crystal  symmetry  case  theory  remark  result
Au3Cu/BeTe(001)  -  -  ML-r2SCAN with HSE06 band edges  this method failed a lab check  n-SBH 1.9 eV
As21Si22S57 glass  -  -  ML-r2SCAN  a learned potential made the glass  zero-frequency dielectric constant 6.0
bcc K(110) deposited on β-TeO3(01-12)  -  -  ML-r2SCAN+rVV10 with HSE06 band edges  this method failed a lab check  n-SBH -0.1 eV
metastrengite (FePO4·2H2O)  -  -  ML-HSE06  -  optical dielectric constant 2.9
cubic CsF(110)/cubic Bi2Sn2O7(110) interface  -  -  ML-r2SCAN+rVV10 with HSE06 band edges  -  valence-band offset (CsF minus Bi2Sn2O7) -1.3 eV
AgHg2AlS4  I-42m  (001) slab, from the bulk band edges  ML-r2SCAN  -  valence band maximum below the vacuum level 5.7 eV
Ba2Sc8Ir5Cu3  I4/mmm  -  ML-PBEsol  -  bulk modulus K 49 GPa
Mn7V4P12Se3O52  P1  -  ML-HSE06  -  estimated energy gap 1.6 eV